These calculated values have been blurred a little, so none is exact

Crystal & Space group & Case & Functional & Remark & Result \\
\hline
wurtzite AlN & - & Mg in place of one Al atom beside B in place of one Al atom & approximate HSE06 & - & fixed-charge binding energy for B_Al(0) + Mg_Al(0) → B_Al–Mg_Al(0) 1.1 eV \\
monoclinic ZrO2 & - & Y substituting for Zr and a single Mg atom replacing Zr side by side & approximate HSE06 & the host may rearrange around Mg_Zr(+1) & binding energy associated with Mg_Zr(+1) + Y_Zr(-1) → Mg_Zr–Y_Zr(0) 0.58 eV \\
zinc-blende InP & F-43m & Si on In's site next to Sn on In's site & approximate HSE06 & - & binding energy with the Fermi level at mid-gap -0.38 eV \\
alpha-quartz SiO2 & P3221 & 1NN complex of C on the O sublattice with an interstitial Li atom & approximate HSE06 & the host may rearrange around C_O–Li_i(+3); C_O–Li_i(+3) may not be converged & fixed-charge binding energy (q = +3) -1.57 eV \\
4H-SiC & P63mc & single O interstitial as a nearest neighbour of the Ge_Si substitutional defect & approximate HSE06 & - & energy lowering upon pairing, Ge_Si(0) + O_i(0) → Ge_Si–O_i(0) 0.05 eV \\
β-Si3N4 & - & substitutional C on the Si site directly beside C substituting for Si & approximate HSE06 & - & reaction energy gain for C_Si(-2) + C_Si(0) → C_Si–C_Si(-2) 2.26 eV \\
polar orthorhombic HfO2 & - & C on the O site paired with C on the O site & approximate HSE06 & a level of C_O–C_O may be missing & complex binding energy for total charge 0 4.91 eV \\
wurtzite GaN & - & substitutional Al on the Ga sublattice next to a Ga interstitial & approximate HSE06 & Al_Ga–Ga_i(+3) has rearranged away from the named sites & binding energy for E_F pinned at mid-gap 0.26 eV \\
theta-Al2O3 & - & F on O's site next to Ga on Al's site & approximate HSE06 & - & binding energy (positive if they attract) (Fermi level at the conduction band's bottom) 2 eV \\
rutile TiO2 & - & complex of an Al_Ti substitution and a H interstitial & approximate HSE06 & sensitive to the host's soft mode & pair binding energy for a Fermi level at the host's own trapped hole's level 0.06 eV \\
bixbyite In2O3 & - & Zn_In-F_i pair & approximate HSE06 & Zn_In–F_i(0) can rearrange into a lower defect; the host may rearrange around Zn_In–F_i(0); Zn_In–F_i can rearrange into a lower defect; F_i can rearrange into a lower defect & association energy for Zn_In(0) + F_i(0) → Zn_In–F_i(0) 0.81 eV \\
diamond cubic Si & - & substitutional aluminum on the silicon sublattice paired with substitutional tin on the silicon sublattice & approximate HSE06 & Al_Si–Sn_Si(0) may not be converged & binding energy (positive if they attract) (Al_Si(-1) + Sn_Si(0) + h⁺ → Al_Si–Sn_Si(0)) -0.13 eV \\
cubic BN & - & Be-on-B substitution next to S on the N sublattice & approximate HSE06 & - & binding energy in the neutral charge state 6.76 eV \\
crystalline InGaZnO4, with Ga and Zn ordered in rows & - & Zn at a Ga site beside a Sn_Ga substitution & approximate HSE06 & - & neutral complex dissociation energy 2.66 eV \\